Estimates from a network trained on simulations for possibly hypothetical materials (not first-principles results):

ML-r²SCAN run on PdMgO₂ [Cmmm, No. 65], (130) surface finished: work function = 4.50 eV
ML-r2SCAN+rVV10 with HSE06 band edges run on Ce(111)/Ti-ended PbTiO₃(100) (tetragonal perovskite structure) finished: electron barrier = 0.28 eV